Surrogate-model predictions

formula & functional & interface separation energy [J/m2] \\
\hline
film of tetragonal FePd(001) on cubic FeRh(100) & ML-predicted r2SCAN+rVV10 & 5.15 \\
film of tetragonal Ti$_2$N(111) on CrB-type TaB(111) & ML-predicted r2SCAN+rVV10 & 4.43 \\
film of tetragonal YB$_4$(110) on fcc Pt(110) & ML-predicted r2SCAN+rVV10 & 5.15 \\
film of B2 ErMg(111) on bcc Nb(100) & ML-predicted r2SCAN+rVV10 & 2.94 \\